LaPt$_{2}$Al$_{3}$ in Cmcm; ML-r2SCAN meta-GGA; width of the hyperbolic region 0.000 eV
BaYAgF$_{6}$ in P$\bar{3}$1c; ML-r2SCAN meta-GGA; elastic modulus c$_{13}$ 38 GPa